compound & symmetry & method & ω$_{LO}$,max [cm-1] \\
\hline
AgInSiS4 & I-4 & ML-r2SCAN+rVV10 and r2SCAN & 546 \\
Na$_5$InSb$_2$S$_7$ & P$\bar{1}$, No. 2 & ML-DFT-r2SCAN & 351 \\
Mn$_2$Sb$_2$O$_7$ & F$\bar{4}$3m, No. 216 & ML-DFT-r2SCAN & 796 \\
GdMnTeO$_6$ & C2/c, No. 15 & ML-r2SCAN+U & 751 \\
Ca$_2$LaSc$_3$S$_8$ & Pnma, No. 62 & ML-DFT-r2SCAN & 397 \\
CaIn$_2$Se$_4$ & Pnma, No. 62 & ML-DFT-r2SCAN & 246 \\
SnAg$_2$ZrS$_4$ & I222, No. 23 & ML-DFT-r2SCAN & 351 \\
KH$_2$PO$_3$ & Pna2$_1$, No. 33 & ML-DFT-r2SCAN & 2881 \\